K4P2S6 (C2/m) / ML-r2SCAN / r2SCAN gap without the coupling: 3.18 eV
Sr3La3Ag10Pd20 (Pmmm) / ML-r2SCAN / permittivity at 633 nm (ε1): -2.8
BaHf(PO4)2 (C2/m) / ML-HSE06, of the electrons alone, at long wavelengths / refractive index: 1.640
Fe3MoO6 (R-3) / ML-r2SCAN+U / magnetic moment: 0.460 μB/atom
Na3BiSe3 (R3c) / ML-HSE06 / reflectance below the gap: 0.165
CuV2S4 (Fd-3m) / ML-r2SCAN / Curie Weiss temperature: 577 K
Mg2PtSn (R3m) / ML-r2SCAN / resistivity times mean free path along best axis: 13.8 ×10⁻¹⁶ Ω m²
Ca8Mg2Zn8Si (Pnn2) / ML-r2SCAN / absorption of a small sphere in water (700 to 1350 nm): 4.74 μm²/μm³